A fitted model's guesses for materials that may not exist (not calculations).

ML-r²SCAN predicts that the (110) surface of NH₄LiSeO₄ [Pna2₁] has an azimuthally averaged tensile surface stress of 0.1 N/m. ML-r²SCAN+rVV10 gives Ti2N2ClF [P4mm] a V/N of 14 A^3/atom. ML-r²SCAN gives Ru₃Ti₂Si₂ [R3m] a maximum k_t² of 0.3 %. ML-r²SCAN+rVV10 predicts that Ag2BaThTe4 [P-3m1] has an energy offset between the first and second valence bands of 0.02 eV.